Within ML-r2SCAN+U, Ba2SrTa6V6O33 in Cm, No. 8 is found to have a bulk modulus B_0 of 76 GPa. the calcium rhenium germanide CaRe2Ge2 in I4/mmm, No. 139 was studied in ML-r2SCAN, where its bulk modulus B_0 equals 127 GPa.